We used a machine-learned model to estimate what the named method would give for every value below; these are not calculations or measurements. Some random noise has been added.

The ML-predicted r2SCAN+rVV10 number for the relaxed separation energy per unit area of a layer of Ag(111) on a substrate of LaInO3(010) (orthorhombic perovskite structure) with a sheet density of 5.9e14 O atoms per cm² sandwiched between them (remark: this method failed a lab check: a work of adhesion's change between two substrates) is 1.7 J/m2.
The ML-predicted r2SCAN+rVV10 number for the relaxed film-substrate work of separation of B-ended aluminium diboride-type ZrB2(0001) covered first with O at 8.0 atoms per nm² and then with Sn(100) (remark: this method has passed no lab check, and failed one on pairs that react) is about 1.0 J/m2.
Question: For Ag(111) bonded to rhenium diboride-type ReB2(11-20) with 8.0 atoms/nm² of Si in between (remark: not checked against measurements), what is the relaxed separation work (lower of the values for leaving the impurity on the film or on the substrate) in ML-predicted r2SCAN? Answer: about 1.3 J/m².
Based on ML-predicted r2SCAN, the interfacial work of separation (both surfaces relaxed, impurity retained by the one that binds it more strongly) for the interface between Ti(0001) and ZnF2(100) (rutile structure) containing 4.1e14 atoms/cm² of P (remark: not checked against measurements) is estimated at 1.9 J/m2.
Next is the In(101)/Al-ended aluminium diboride-type AlB2(0001) interface with an amount of Cl equivalent to 1.29 ML (remark: not checked against measurements), where ML-predicted r2SCAN puts the work of separation (relaxed separated slabs minus the joined interface, per unit area, with the impurity on its preferred side) at 0.07 J/m2.
The ML-predicted r2SCAN+rVV10 prediction for the work of separation of Ag(111)/W-ended tungsten carbide-type WC(0001) with 13.7 atoms of O per square nanometre between film and substrate (remark: this method has passed no lab check, and failed one on pairs that react) is 0.76 J/m².
